Cu2TaO4 [Cc] by ML-DFT (r2SCAN) -> estimated band gap 0.18 eV
HfIrMg [P-62m] by ML-DFT (r2SCAN) -> estimated band gap 0.00 eV
Sb₂TeS₂ [P1] by ML-r2SCAN+rVV10 -> estimated band gap 0.95 eV
K2AgNbS4 [Fddd] by ML-r2SCAN+rVV10 -> estimated band gap 2.35 eV
Mo₅Ni₈Ta₆ZrHf₄ [P3m1] by ML-DFT (r2SCAN) -> estimated band gap 0.00 eV
Sr₂F₅ (strontium fluoride) [Ibam] by ML-r2SCAN+rVV10 -> estimated band gap 0.58 eV
Y2NiGe6 [Cmce] by ML-DFT (r2SCAN) -> estimated band gap 0.00 eV
KScCoO₃ (potassium scandium cobalt oxide) [Cmcm] by ML-r2SCAN+U -> estimated band gap 2.63 eV